Estimates, from a fitted model

compound | ML-estimated band gap [electronvolts]
ErSr₂Br₇ 5.21
LaGaO₂.₉₅S₀.₀₅ 4.36
SmBaSbO 1.11
Fe₂BAs₃O₁₂ 3.07
Al4As3P 2.13
FeAsO₃ [R3̄] 2.12
K8GeSb4 0.78
SnKSbTe₄ 0.73
Ir₂Ba₃O₇ 0.21
ZnBa₂Ge₂Se₆O 2.41
In₀.₈₉Ni₀.₁₁O₄P 4.62
LiEu0.2Sr0.8As 1.14
Rb6Zr3O9 4.96
Ag₃VS₄ 1.28
GaHCl₄O₁₂ 6.66
InAsSe 1.12
Eu₂Fe₃O₂₆P₆Ta₂ 2.31
Cs₁.₆K₀.₄NaScI₆ 2.92
Lu0.47Dy0.53VO4 3.63
Sr₀.₇Ba₀.₃O 4.87
K₀.₆Li₀.₄AlSi₃O₈ 7.66
PrP3N6 4.06
La₀.₄In₀.₆As 0.32
KAsH₂O₂ 4.30
Ba2SiTe2S2 2.42
CaFe₁.₈Co₀.₂Si₂O₈ [P1̄] 2.38
K₄Cu₉Cr₄S₁₂ 1.28
Cs2AgBiI0.3Br5.7 2.19
Mg₀.₁Sr₀.₉O [Fm3̄m] 5.55
Al₂BaGeSe₆ 2.54
Ba2CoLi2(SeO)2 1.99
Pd₀.₂PAsO₀.₈ 1.45